Estimates for ideal, clean interfaces

formula	method	remark	work of separation (WoS) [J m-2]
NdHg(111) (Pm-3m) on a GaPO4(10-12) (P3_121) substrate	ML-estimated r²SCAN+rVV10	this method failed a lab check: work of separation	2.26
FePt(001) (P4/mmm) on a NaRhO2(10-14) (R-3m) substrate	ML-estimated r²SCAN+rVV10	this method failed a lab check: work of separation	2.47